# Learned estimates of DFT results for real and hypothetical materials (not calculations)

Ge/Si1−xGex (x = 0.5) heterostructure, strained to Ge0.9Sn0.1 (001) by ML-HSE06 + SOC (remark: this method failed a lab check) -> conduction band discontinuity ΔEc (positive if higher in Si0.5Ge0.5) -0.3 eV